Output of a DFT surrogate (not simulated directly).

Ag8 Ge3 Hf1 S8 Se4 in Cm, no. 8, neutral S monovacancy, S-rich chemical potentials by ML-r²SCAN → E$_{form}$ 1.4 eV
amorphous Ta69In31 oxide by ML-r²SCAN+rVV10 (remark: a learned potential made the glass) → per-atom formation energy -2.8 eV atom⁻¹
B2 Ni1 O6 Pd1 in R$\bar{3}$, no. 148 by ML-r²SCAN+U → bulk modulus B$_{0}$ 183 GPa
MgIn$_{2}$Se$_{4}$ (magnesium indium selenide) in I$\bar{4}$, no. 82 by ML-r²SCAN+rVV10 → formation energy -0.9 eV atom⁻¹
Pr5Mn2O12 in C2, (100) surface, from the bulk band edges by ML-r²SCAN+U (remark: 4f levels left out) → IP 3.6 eV
La5 N8 Th3 in R$\bar{3}$m, no. 166 by ML-LDA → shear modulus G 86 GPa
As8 La3 Li14 Na1 in Pmmn, no. 59 by ML-HSE06 → estimated bandgap energy 1.0 eV
S19 Sc10 Sn3 Tl2 in P$\bar{1}$, no. 2 by ML-HSE06 → estimated bandgap energy 1.8 eV
Mn4 Rh1 Ru3 in P$\bar{3}$1c, no. 163 by ML-r²SCAN → estimated bandgap energy 0.0 eV
bilayer SnBi2S4 by ML-r²SCAN+rVV10 (remark: this method failed a lab check) → work of adhesion (W$_{ad}$) 0.28 J/m2
In1 Ir6 Sn1 in Pmm2, no. 25 by ML-r²SCAN → estimated bandgap energy 0.0 eV
Ca1 F11 Pd2 in I4/mcm, no. 140 by ML-r²SCAN → bulk modulus B$_{0}$ 57 GPa
C$_{17}$H$_{15}$IO$_{3}$W in P$\bar{1}$, no. 2 by ML-r²SCAN+rVV10 → effective mass (holes) 13 m_0
Ca7 Y1 Zn4(012) slab in Pbcm, no. 57 by ML-r²SCAN → work function φ 2.8 eV
Ni3 Pd1 in Pmm2, no. 25 by ML-r²SCAN → formation energy 0.1 eV atom⁻¹
amorphous SiO2/HfO2 with an oxide layer of 50% Ra and 50% Rb by ML-r²SCAN (remark: a learned potential made the glass; this method failed a lab check; the HfO2 is largely crystalline) → threshold voltage shift -1.77 V